Output of a DFT surrogate (not simulated directly)

Q: What does ML-r²SCAN+rVV10 with HSE06 band edges give for the F4̄3m SiC(110)/Pnma SnS(100) heterointerface?
A: The conduction-band offset (SiC minus SnS) is 0.03 eV.

Task: estimate the ML-r²SCAN+rVV10 with HSE06 band edges result for R-3m GeSb2Te4(0001) on Cmc21 HfGeTe4(010).
Answer: conduction-band offset (GeSb₂Te₄ minus HfGeTe₄) -0.35 eV

Q: What does ML-r²SCAN+rVV10 with HSE06 band edges give for Fm-3m MgS(100) on Pbca ZnAs(001)?
A: The conduction-band offset (MgS minus ZnAs) is 0.96 eV.

Q: What does ML-r²SCAN+rVV10 with HSE06 band edges give for P-3m1 CaMg2N2(0001) on P21/m ZrSe3(001)?
A: The conduction-band offset (CaMg₂N₂ minus ZrSe₃) is 2.61 eV.

Q: What does ML-r²SCAN+rVV10 with HSE06 band edges give for the Pn3̄m SiC₂N₄(110)/P3̄m1 MgAl₂C₂(101̄1) heterointerface?
A: The conduction-band offset (SiC₂N₄ minus MgAl₂C₂) is 0.29 eV.

Task: estimate the ML-r²SCAN+rVV10 with HSE06 band edges result for the Fm3̄m Li₂O(111)/P2₁2₁2₁ BaSiO₃(001) heterointerface.
Answer: conduction-band offset (Li₂O minus BaSiO₃) 1.65 eV

Task: estimate the ML-r²SCAN+rVV10 with HSE06 band edges result for the P3̄m1 MgBe₂N₂(0001)/R3̄c AlF₃(0001) heterointerface, lattice match 2.
Answer: conduction-band offset (MgBe₂N₂ minus AlF₃) 1.48 eV

Task: estimate the ML-r²SCAN+rVV10 with HSE06 band edges result for the P6₃mc InN(101̄0)/P4₂/nmc ZrO₂(101) heterointerface, lattice match 2.
Answer: conduction-band offset (InN minus ZrO₂) -3.00 eV

Q: What does ML-r²SCAN+rVV10 with HSE06 band edges give for the R3̄m NaHoS₂(0001)/F4̄3m CdS(110) heterointerface (remark: 4f levels left out)?
A: The conduction-band offset (NaHoS₂ minus CdS) is 2.23 eV.

Task: estimate the ML-r²SCAN+rVV10 with HSE06 band edges result for the R3̄m RbHoSe₂(101̄4)/P4/nmm Ba₂OTe(001) heterointerface (remark: 4f levels left out).
Answer: conduction-band offset (RbHoSe₂ minus Ba₂OTe) -0.06 eV

Q: What does ML-r²SCAN+rVV10 with HSE06 band edges give for the P2/c GdTaO₄(010)/Fd3̄m Si(110) heterointerface, lattice match 2 (remark: 4f levels left out)?
A: The conduction-band offset (GdTaO₄ minus Si) is 0.31 eV.

Q: What does ML-r²SCAN+rVV10 with HSE06 band edges give for Fm-3m SrSe(100) on Pnma CuSbS2(001)?
A: The conduction-band offset (SrSe minus CuSbS₂) is 1.29 eV.

Q: What does ML-r²SCAN+rVV10 with HSE06 band edges give for the Cmc2₁ BaMgF₄(010)/P6₃/mmc BN(0001) heterointerface?
A: The conduction-band offset (BaMgF₄ minus BN) is 0.56 eV.

Q: What does ML-r²SCAN+rVV10 with HSE06 band edges give for the P2₁ HfZrO₄(001) [ferroelectric hafnia (100)]/P6̄m2 GaSe(0001) heterointerface?
A: The conduction-band offset (HfZrO₄ minus GaSe) is 0.93 eV.

Task: estimate the ML-r²SCAN+rVV10 with HSE06 band edges result for R-3m NaTlO2(10-14) on Fm-3m CaO(100), fit 2.
Answer: conduction-band offset (NaTlO₂ minus CaO) -3.65 eV

Task: estimate the ML-r²SCAN+rVV10 with HSE06 band edges result for the P6₃/mmc K₃P(0001)/I4̄2m Cu₂WS₄(001) heterointerface.
Answer: conduction-band offset (K₃P minus Cu₂WS₄) 0.20 eV